Estimated by a model fitted to DFT

crystal, symmetry, case, theory, remark, result
cubic CeO2, -, niobium atom occupying a cerium lattice site complexed with a copper interstitial defect, ML-HSE, shallow levels aren't counted, trap level Et − Ev (1+/0) 3.08 eV
cubic Sc2O3, "Ia-3, #206", hafnium atom occupying a scandium lattice site complexed with a zirconium atom occupying a scandium lattice site, ML-HSE, -, pairing energy for neutral pair from neutral constituents (isolated defects minus complex) 0.59 eV
4H-SiC, "P63mc, #186", scandium atom occupying a carbon lattice site complexed with an iron interstitial defect, ML-estimated HSE, shallow levels aren't counted, trap level Et − Ev (0/1-) 2.74 eV
rhombohedral YOF, "R-3m, #166", "interstitial palladium diffusion, q = 0", ML-r²SCAN, -, migration barrier 1.29 eV
zinc-blende GaAs, F-43m, interstitial C next to interstitial H, estimated HSE, shallow levels aren't counted, trap level Et − Ev (1+/0) 0.6 eV
m-HfO2, -, hafnium vacancy complexed with a sodium interstitial defect, ML-predicted HSE, -, pairing energy for V_{Hf}[1-] + Na_{i}[1+] ⇌ (V_{Hf}-Na_{i})[0] (isolated defects minus complex) 2.39 eV
Ga2O3, C2/m, "Mn migration by the interstitial mechanism, β-phase, charge +4", surrogate HSE, -, migration barrier 1.19 eV
HfZrO4, "Pc, #7", "lanthanum atom occupying a zirconium lattice site complexed with a tantalum atom occupying a zirconium lattice site, ordered alloy structure", ML-HSE, -, pairing energy for neutral pair from neutral constituents (isolated defects minus complex) 4.23 eV
2H-AlN, -, oxygen atom occupying a nitrogen lattice site complexed with an yttrium atom occupying an aluminum lattice site, ML-estimated HSE, -, "pairing energy for n-type limit, EF = Ec (isolated defects minus complex) 0.95 eV"
C, Fd-3m, Cl on C's site next to a vacancy of C, surrogate HSE, -, pairing energy for neutral pair from neutral constituents (isolated defects minus complex) 9.95 eV
wurtzite GaN, -, nitrogen vacancy complexed with a vanadium interstitial defect, ML-predicted HSE, shallow levels aren't counted, trap level Et − Ev (1+/0) 2.56 eV
rhombohedral LaAlO3, R-3c, Ga on La's site next to interstitial Cl, surrogate HSE, -, pairing energy for neutral pair from neutral constituents (isolated defects minus complex) 1.03 eV
theta-Al2O3, -, iron interstitial defect complexed with a nitrogen interstitial defect, ML-estimated HSE, shallow levels aren't counted, trap level Et − Ev (1+/0) 3.34 eV
zinc-blende InP, "F-43m, #216", "V_{In}-mediated Mn_{In} diffusion, q = -2", ML-estimated r²SCAN, -, migration barrier 1.89 eV
InGaZnO4, "P2/m, #10", "germanium atom occupying an indium lattice site complexed with a potassium atom occupying an indium lattice site, ordered alloy structure", ML-estimated HSE, shallow levels aren't counted, trap level Et − Ev (2+/1+) 0.06 eV
sinoite (Si2N2O), -, tantalum atom occupying a silicon lattice site complexed with a lithium interstitial defect, ML-predicted HSE, shallow levels aren't counted, trap level Et − Ev (2+/1+) 3.35 eV
2H-MoS2, P63/mmc, Ca on Mo's site next to Sr on Mo's site, ML-predicted HSE, -, pairing energy for Ca_{Mo}[2-] + Sr_{Mo}[1-] ⇌ (Ca_{Mo}-Sr_{Mo})[3-] (isolated defects minus complex) 0.01 eV
β-Si3N4, -, silver atom occupying a silicon lattice site complexed with a scandium atom occupying a silicon lattice site, estimated HSE, -, pairing energy for Ag_{Si}[0] + Sc_{Si}[1-] ⇌ (Ag_{Si}-Sc_{Si})[1-] (isolated defects minus complex) 0.32 eV
cassiterite (SnO2), -, selenium atom occupying an oxygen lattice site complexed with a titanium atom occupying a tin lattice site, estimated HSE, -, pairing energy for Se_{O}[4+] + Ti_{Sn}[0] ⇌ (Se_{O}-Ti_{Sn})[4+] (isolated defects minus complex) 1.07 eV
hexagonal La2O3, -, hafnium atom occupying a lanthanum lattice site complexed with a magnesium atom occupying a lanthanum lattice site, ML-HSE, shallow levels aren't counted, trap level Et − Ev (0/2-) 4.96 eV
C-type Y2O3, -, phosphorus atom occupying an oxygen lattice site complexed with a hydrogen interstitial defect, ML-HSE, -, pairing energy for P_{O}[1-] + H_{i}[1-] ⇌ (P_{O}-H_{i})[2-] (isolated defects minus complex) -0.03 eV
h-BN, P63/mmc, Cu on B's site next to N on B's site, ML-predicted HSE, -, pairing energy for Cu_{B}[2-] + N_{B}[0] ⇌ (Cu_{B}-N_{B})[2-] (isolated defects minus complex) 0.77 eV
MgO, "Fm-3m, #225", lithium atom occupying a magnesium lattice site complexed with a rhenium atom occupying a magnesium lattice site, estimated HSE, -, pairing energy for Li_{Mg}[1-] + Re_{Mg}[3+] ⇌ (Li_{Mg}-Re_{Mg})[2+] (isolated defects minus complex) 1.36 eV
zinc-blende ZnSe, -, phosphorus atom occupying a selenium lattice site complexed with a sulfur atom occupying a selenium lattice site, estimated HSE, -, pairing energy for P_{Se}[1-] + S_{Se}[0] ⇌ (P_{Se}-S_{Se})[1-] (isolated defects minus complex) 0.11 eV